Machine-learning estimates for possibly hypothetical materials.

According to ML-r2SCAN with HSE06 band edges, Ge on N's site in Ba5Ge2N6 in C2/m (remark: further charges may be stable) has an acceptor ionization energy (0/-) of 1.37 eV.